Rough figures, taken from calculations and perturbed at random.

The predicted segregation energy relative to the bulk for S for Si in plane 2 (site 1, with 4 Si as neighbours) at a contact of amorphous Ti0.50Si0.50 on Si, sample 23, using approximate r2SCAN (VASP, relaxed), is about -0.9 eV.
The approximate r2SCAN (Ansatz, unrelaxed) number for the segregation energy relative to the bulk of the in-film P-on-Si substitution with 7 Ti and 1 Si neighbours at the a-Ti₀.₅₀Si₀.₅₀-on-Si contact (site 12, wide sample 1) is -1.0 eV.
For In for Ge in the film (site 15, with 5 Ti, 2 Ge and 2 Si as neighbours) at a contact of amorphous Ti0.50(Si,Ge)0.50 on Si0.5Ge0.5, wide sample 4, the approximate r2SCAN (VASP, unrelaxed, k points: 3, spin orbit: False) segregation energy relative to the bulk is -0.3 eV.
The approximate r2SCAN (Ansatz, unrelaxed, k points: 4) data give the segregation energy relative to the bulk for B for Si in plane 2 (site 4, with 1 Ti and 4 Si as neighbours) at a contact of amorphous Ti0.50Si0.50 on Si, sample 7 as about -0.25 eV.
If approximate HSE06 (VASP, unrelaxed) is used for Sb substituting for Si in plane 5 (site 1, 4 Si neighbors) at the a-Co₀.₅₀Si₀.₅₀/Si interface, sample 2, the resulting segregation energy relative to the bulk is about -0.2 eV.
[approximate HSE06 (Ansatz, unrelaxed)] The segregation energy relative to the bulk for Se for Si in the film (site 6, with 7 Ti and 2 Si as neighbours) at a contact of amorphous Ti0.50Si0.50 on Si, wide sample 3 is -1.4 eV.
For reference, the approximate HSE06+SOC segregation energy relative to the bulk for the selenium impurity in a cavity of the amorphous Ti₀.₆₂(Si,Ge)0.38 overlayer at its contact with the Si₀.₅Ge₀.₅ substrate (site 1, neighbouring 4 Ti, 2 Ge and 1 Si, sample 4) is about -2.03 eV.
The approximate r2SCAN (VASP, relaxed, k points: 4, spin orbit: False) functional places the segregation energy relative to the bulk for In substituting for Si in plane 5 (site 1, 4 Si neighbors) at the a-Ni₀.₅₀Si₀.₅₀/Si interface, sample 4 at about -0.28 eV.
If you need the segregation energy relative to the bulk for As substituting for Si in plane 4 (site 4, 4 Si neighbors) at the a-Ti₀.₅₀Si₀.₅₀/Si interface, sample 14, approximate HSE06 (VASP, unrelaxed, k points: 2) gives -0.41 eV.
We consider P for Si in plane 1 (site 2, with 2 Ti, 2 Ge and 2 Si as neighbours) at a contact of amorphous Ti0.33(Si,Ge)0.67 on Si0.5Ge0.5, sample 4, for which the approximate r2SCAN (VASP, relaxed) segregation energy relative to the bulk is -0.97 eV.
Turning to the Ga_Si defect coordinated to 2 Ti and 4 Si at site 3 in plane 2 of Si/a-Ti₀.₅₀Si₀.₅₀ junction sample 14, the approximate r2SCAN (VASP, relaxed) segregation energy relative to the bulk amounts to -1.30 eV.
Here the segregation energy relative to the bulk for the Si₀.₅Ge₀.₅/amorphous Ti₀.₅₀(Si,Ge)0.50 interface (sample 3) with In in place of Si at site 1 of layer 3 (neighboring atoms: 2 Ge and 2 Si) is given by approximate r2SCAN (VASP, relaxed) as about -0.7 eV.
Checked the approximate HSE06+SOC segregation energy relative to the bulk for a-Ti₀.₃₃(Si,Ge)0.67/Si₀.₅Ge₀.₅ contact sample 3 with Al incorporated on Ge site 3 (layer 1, neighbouring atoms: 2 Ti, 1 Ge, 2 Si) and got -0.8 eV.
Note that the approximate HSE06 (VASP, unrelaxed) segregation energy relative to the bulk for the sulfur dopant occupying the silicon position next to 3 Ge and 1 Si (site 1) within amorphous Ti₀.₅₀(Si,Ge)0.50 in contact with Si₀.₅Ge₀.₅ (wide sample 1) is about -2.0 eV.
The entry for the boron impurity in a cavity of the amorphous Ti₀.₅₀(Si,Ge)0.50 overlayer at its contact with the Si₀.₅Ge₀.₅ substrate (site 3, neighbouring 3 Ti, 4 Ge and 1 Si, sample 16) records the approximate HSE06+SOC segregation energy relative to the bulk as about 0.0 eV.
For reference, the approximate r2SCAN (Ansatz, on VASP's structure, k points: 4) segregation energy relative to the bulk for the Si₀.₅Ge₀.₅/amorphous Ti₀.₃₃(Si,Ge)0.67 interface (sample 4) with Se in place of Si at site 1 of layer 3 (neighboring atoms: 3 Ge and 1 Si) is about -1.0 eV.
